At the ML-r2SCAN+rVV10 level, the P-3m1 MgCl2 (0001)/Pm-3m BaSnO3 (110) interface (remark: this method failed a lab check) shows an ideal work of separation (W_sep) of 0.24 J/m2.
At the ML-r2SCAN with hybrid band edges level, the 1L-WSe2/amorphous TiO1.22N0.52 interface (remark: a learned potential made the glass; this method failed a lab check) shows a conduction band discontinuity ΔEc (positive if higher in Ti1O1.22N0.52) of -0.33 eV.
At the ML-r2SCAN+U level, V8Bi7SbO28 [P1, no. 1] shows an enthalpy of formation of -1.99 eV per atom.
According to ML-HSE06 hybrid DFT, C17H21BrO [P-1, no. 2] has a predicted energy gap of 4.38 eV.
At the ML-r2SCAN meta-GGA level, the rubidium actinium molybdenum oxide RbAcMo2O8 [P2_1/c, no. 14] shows a shear elastic modulus of 18.6 GPa.
At the ML-r2SCAN+rVV10 with HSE06 band edges level, a film of R3m BaTiO3 (11-20) on Pnma GeS (100) shows a valence band discontinuity ΔEv (positive if higher in BaTiO3) of -2.74 eV.
At the ML-r2SCAN meta-GGA level, LaCd3(CN2)2F5 [Cm, no. 8] shows an optical dielectric constant calculated with r2SCAN of 3.41.
At the ML-HSE06 hybrid DFT level, CsRbOsO4 [I-4] shows a predicted energy gap of 2.87 eV.
At the ML model of a learned potential level, a-Ge16Si11As34Se3S36 shows a mass density ρm of 3.27 g/cm³.
According to ML-HSE06 hybrid DFT, Ba2GePAs [P2_1/m, no. 11] has a predicted energy gap of 0.00 eV.
At the ML-r2SCAN meta-GGA level, GeTa2O7 [Pnma, no. 62] shows a shear elastic modulus of 80 GPa.
At the ML-r2SCAN+rVV10 with HSE06 band edges level, the Ti (0001)/1L-MoSSe (S side down) contact (remark: this method failed a lab check) shows a Schottky barrier Φn of 0.80 eV.
According to ML-r2SCAN meta-GGA, Sr(BF4)F(11-1) [P2_1, no. 4] has a surface energy σ of 0.32 J/m2.
According to an ML model of a dielectric-dependent hybrid + SOC, PbZr0.25Ti0.75O3/La0.5Y0.5ScO3 on SrTiO3(001) (remark: this method failed a lab check) has a conduction band discontinuity ΔEc (positive if higher in La0.5Y0.5ScO3) of 2.92 eV.
At the ML-r2SCAN+rVV10 level, TeF4(310) [Fdd2, no. 43] shows a surface energy σ of 0.26 J/m2.
According to ML-r2SCAN+rVV10, the copper fluoride CuF2 [P2_1/m, no. 11] (remark: without LO-TO splitting) has a maximum zone-center phonon frequency (no LO-TO splitting) of 535 cm^-1.
According to an ML model of a dielectric-dependent hybrid + SOC, the β-AlInxGa1−xO3 (x = 0.25)–β-(InxGa1−x)2O3 (x = 0.125) heterointerface, strained to β-AlIn0.25Ga0.75O3 (010) (remark: this method failed a lab check) has a conduction band discontinuity ΔEc (positive if higher in β-In0.25Ga1.75O3) of -0.87 eV.
At the ML-r2SCAN0 level, Ca3SiO5 [I4/mcm] shows a static εr of 14.2.
At the ML-HSE06, on the structure from r2SCAN level, ZrNaPS [P3m1, no. 156] shows a HSE06 electronic dielectric constant of 8.6.
According to ML-r2SCAN+rVV10 with HSE06 band edges, a film of Fm-3m Li2Se (111) on P4mm BaTiO3 (100) has a valence band discontinuity ΔEv (positive if higher in Li2Se) of 2.06 eV.
According to ML-r2SCAN+rVV10 with HSE06 band edges, a Cl-for-Se substitution in yttrium selenide Y2Se3 [Fddd, no. 70] (remark: further charges may be stable) has a transition level ε(+/0) measured from the VBM of 2.00 eV.
According to ML-RPBE, the (023) facet of LaCuAu3 intermetallic [Cmcm, no. 63] has a RPBE-calculated oxygen adsorption energy ΔE_O* of -0.53 eV.
At the ML-r2SCAN meta-GGA level, LaBa2H7 [P41212] (remark: without LO-TO splitting) shows a maximum zone-center phonon frequency (no LO-TO splitting) of 1122 cm^-1.
According to ML-r2SCAN meta-GGA, La4Ti7Ga3Rh7 intermetallic [P1, no. 1] has a Drude plasma frequency of 1.73 eV.